Estimates, from a fitted model

For each compound: ML-estimated heat of formation [eV/atom]; ML-estimated thermal conductivity k [W/(m K)]; ML-estimated compression modulus [GPa]; ML-estimated volume per atom [Å³]
GdC3: -0.16 17.0 98 13.47
CoMn: -0.15 56 168 11.82
AlBSc: -0.70 44.0 121 14.03
Sm6Bi4W6Se27: -0.93 0.79 52 25.2
Zn2SiH2O4.7S0.3: -1.97 2.82 71 11.81
TbTa: 0.06 15.7 85 24.1
CsRhF4: -2.29 1.49 44.6 16.60
Ti0.96Ru0.04H1.5: -0.46 13.5 127 8.27
B3.722Cu0.5C: -0.09 27.5 195 7.98
BaI: -1.75 18.9 22.5 41.5
HfN1.17O0.03: -1.93 10.9 246 11.39
HoTlAg16Sn2Te14: -0.27 0.244 37.6 26.8
Ba2Zn3H10: -0.32 2.26 28.9 12.87
Sr(AsO3)2: -2.05 7.3 114 12.37
BiFe0.97Zn0.03O3: -1.48 3.26 103 12.94
Ba2V2Te4S2O21: -1.91 1.17 41.2 14.67
Ti0.78Hf0.22H2 (Fm-3m): -0.47 16.7 132 7.62
Sb3Pt4: -0.46 11.9 146 19.38
Na2PbCl6: -1.41 0.84 15.1 26.8
Ca3Ag4Hg3GeO10: -1.39 1.18 85 15.49
CsClO2F2: -1.13 0.62 11.4 20.3
RbZnIrF6: -2.28 1.61 53 14.48
Ag3P: 0.03 26.3 81 17.45
F6Na2Re (P-3m1): -2.65 1.69 37.1 13.42
Ca3InN3: -0.83 4.18 86 17.04
La3Sb11: -0.64 9.3 51 29.9
Sr3N2: -0.70 2.41 61 22.8
Zn2CdF6 (No. 136): -2.55 3.88 94 12.29
Al2Tl3: 0.09 40.4 42.7 24.6
RbGaBr4: -1.45 0.54 10.9 35.6
Tm2Se3I12: -0.69 0.51 11.3 40.2
PCl5: -0.75 1.23 7.5 28.0